| compound | space group | method | energy spacing of the two uppermost valence bands [eV] |
|---|---|---|---|
| Ba1 N2 Th1 | R-3m | ML-r2SCAN+rVV10 | 0.064 |
| Ca2CdSiTe2S2 | C2 | ML-r²SCAN | 0.520 |
| Ca5Sn2As6 | Pbam | ML-r2SCAN+rVV10 | 0.012 |
| C28H24HgN2O2Se2 | P-1 | ML-r2SCAN+rVV10 | 0.057 |
| Ag2 Ca2 Cs5 F13 | Cccm | ML-r²SCAN | 0.002 |
| Cd1 Co4 Mg1 S8 | F-43m | ML-r²SCAN | 0.000 |
| F18 N1 O16 P1 S2 | P-1 | ML-r2SCAN+rVV10 | 0.007 |
| C4H2N2NiO5S | P21 | ML-r2SCAN+rVV10 | 0.003 |
| Ca2 Hf2 Lu2 O10 Pd1 | Pna21 | ML-r²SCAN | 0.000 |
| Au1 Na1 O8 Y4 | Cmmm | ML-r²SCAN | 0.090 |
| Lu4 Mo1 Ni2 O11 | Fd-3m | ML-r²SCAN | 0.000 |
| Ca1 O6 Sn1 Ti2 | Amm2 | ML-r²SCAN | 1.431 |
| Rb2PbCe2Se6 | C2/m | ML-r2SCAN+rVV10 | 0.282 |
| Cd2 O7 Ru2 | Cm | ML-r²SCAN | 0.084 |
| Ge1 Mo3 S4 Se4 | P3m1 | ML-r2SCAN+rVV10 | 0.082 |
| Cd5 Hg5 O12 Sr2 | P-1 | ML-r²SCAN | 0.014 |
| F4 Li1 Na1 O4 V2 | P2/c | ML-r²SCAN | 0.001 |
| C10H16INO4 | P21/m | ML-r2SCAN+rVV10 | 0.003 |
| P1 S1 Y1 Zn1 | P4/nmm | ML-r²SCAN | 0.000 |
| Mg3Sb2As4 | Pnnm | ML-r2SCAN+rVV10 | 0.009 |
| C20H24F6N6O2Si | P-1 | ML-r2SCAN+rVV10 | 0.066 |
| Ge2 P2 Se5 | Pna21 | ML-r2SCAN+rVV10 | 0.007 |
| Bi2 Fr3 La1 O6 | P-3m1 | ML-r2SCAN+rVV10 | 0.077 |
| C15H16ClSeO2S | P-1 | ML-r2SCAN+rVV10 | 0.262 |
| Be1 Fr1 H4 Na1 | P21/c | ML-r²SCAN | 0.010 |
| Ag1 Ba3 S6 Ta1 | R-3c | ML-r2SCAN+rVV10 | 0.000 |
| Li1 Ni2 Ta1 | I-42d | ML-r²SCAN | 0.191 |
| Ag1 Se1 Te1 Y1 | Cm | ML-r²SCAN | 0.327 |
| Cs12 Cu1 Po1 Pt3 Te3 | P-1 | ML-r2SCAN+rVV10 | 0.091 |
| Pd2TiO6 | Pnnm | ML-r²SCAN | 0.013 |
| Ag2 O8 Sr5 | I4/mmm | ML-r²SCAN | 0.028 |
| La1 Li1 O6 Ti2 | R3 | ML-r²SCAN | 0.022 |